Properties predicted by machine learning for real and hypothetical materials (not simulated directly):

[ML-r2SCAN with HSE06 band edges] K₂Zn(H₂P₂O₇)₂·2H₂O in P1̄, #2, manganese atom occupying a zinc lattice site, in the growth that favours it most (remark: further charges may be stable): formation energy (E_F = E_g/2) = 0.02 eV